# Values estimated by a neural network for known or invented materials (not simulated directly)

[ML-r²SCAN on a learned potential's paths] SnCoP (space group Pnma), Co migration by the interstitial mechanism, path: the easiest: diffusion energy barrier = 1.15 eV
[ML-HSE06 on a learned potential's paths] cubic O₃Y₂ (space group Ia3̄), Yᵢ migration, ion charge: 3, path: the easiest: diffusion energy barrier = 1.68 eV